Estimated by a model fitted to DFT

3C-Ag(100) covered by body-centered cubic Li(100) | estimated r²SCAN+rVV10 | interfacial work of separation: 1.79 J m-2
P6/mmm BaAg5(10-10) on P4/nmm PbClF(001) | estimated r²SCAN+rVV10 (remark: this method failed a lab check: work of separation) | interfacial work of separation: 0.86 J m-2
cubic Laves phase NdMg2(110) covered by face-centered cubic Pt(100) | estimated r²SCAN+rVV10 | interfacial work of separation: 4.55 J m-2
A15 Nb3Au(110) covered by hexagonal TiSe(10-10) | estimated r²SCAN+rVV10 | interfacial work of separation: 2.92 J m-2
cubic antiperovskite Sr3BiN(110) covered by monoclinic PbTi3O7(100) | estimated r²SCAN+rVV10 | interfacial work of separation: 1.24 J m-2
cubic SrHg(100) covered by tetragonal FePd(101) | estimated r²SCAN+rVV10 | interfacial work of separation: 2.24 J m-2
B3 AlSb(111)B covered by tetragonal CoGa3(111) | estimated r²SCAN+rVV10 (remark: this method failed a lab check: work of separation) | interfacial work of separation: 1.66 J m-2
rhombohedral KLaO2(10-14) covered by rhombohedral Sr2NBr(10-11) | estimated r²SCAN+rVV10 | interfacial work of separation: 0.4 J m-2